Rough figures, taken from calculations and perturbed at random

m-ZrO2, chlorine–germanium defect pair (ClO–GeZr) | approximate HSE06 hybrid DFT (remark: Cl_O–Ge_Zr(+5) may not be converged; the host may rearrange around Cl_O–Ge_Zr(+5); the host may rearrange around Cl_O(+3)) | E_bind for Cl_O^3+ + Ge_Zr^1+ + h⁺ → (Cl_O–Ge_Zr)^5+ (energy released on pairing): 0.65 eV
Hf1 O4 Zr1 [No. 7], nitrogen–tantalum defect pair (NO–TaHf), ordered alloy | approximate HSE06 hybrid DFT (remark: the host may rearrange around N_O–Ta_Hf(+6); N_O–Ta_Hf(+6) may not be converged; the host may rearrange around N_O(+7); N_O(+7) may not be converged) | E_bind for Fermi level at the host's own trapped hole's level (energy released on pairing): -0.56 eV
α-GaN, magnesium–zinc defect pair (MgGa–ZnGa) | approximate HSE06 hybrid DFT | E_bind for neutral defects (energy released on pairing): -0.11 eV
β-Ga2O3, beryllium–iron defect pair (BeGa–FeGa) | approximate HSE06 hybrid DFT | E_bind for Be_Ga^0 + Fe_Ga^0 → (Be_Ga–Fe_Ga)^0 (energy released on pairing): 0.56 eV
monoclinic HfO2, lanthanum–tungsten defect pair (LaHf–WHf) | approximate HSE06 hybrid DFT | E_bind for Fermi energy at mid-gap (energy released on pairing): 0.19 eV